None of the values below was calculated or measured; each is a machine-learned estimate of what the named method would yield. Some random noise has been added.

Note that the estimated HSE06 binding energy (energy released when two neutral defects form a neutral pair) for the La-on-C substitution in the first coordination shell of an interstitial Na atom in C is 4.4 eV.
For the pair dissociation energy (energy needed to split the neutral pair into isolated neutral defects) for the Bi-on-Te substitution and Sb on the Cd sublattice in adjacent positions in the CdTe lattice, the estimated HSE06 value is about 1.9 eV.
The pair binding energy obtained with estimated HSE06 for the 1NN complex of the Cd-on-Hf substitution with Co occupying one Hf site in polar orthorhombic HfO2 (remark: all defects neutral) is -0.02 eV.
The estimated HSE06 data give the neutral complex binding energy for Zn at a site normally held by In directly beside N at a site normally held by O in bixbyite In2O3 as 0.4 eV.
We consider GaAs (F-43m) containing the As vacancy and the W_i defect as nearest neighbours, for which the estimated HSE06 pair binding energy (neutral charge states, negative if unbound) is 2.19 eV.
The estimated HSE06 functional places the binding energy for ZnS (F-43m) with one Cl atom in an interstitial position sitting right next to a single Re atom replacing Zn (remark: all defects neutral) at 3.8 eV.
Based on estimated HSE06, the neutral-state binding energy for C at an interstitial site adjacent to F substituting for Se in WSe2 (P63/mmc) is estimated at 2.9 eV.
The binding energy that estimated HSE06 assigns to Bi on the La sublattice and an interstitial vanadium atom on neighbouring sites in La2O3 (remark: all defects neutral) is 2.1 eV.
If you need the pair binding energy (neutral charge states, negative if unbound) for a complex of Mg on the Te sublattice and substitutional Sb on the Mo site at nearest-neighbour separation in monolayer MoTe2, estimated HSE06 gives 2.1 eV.
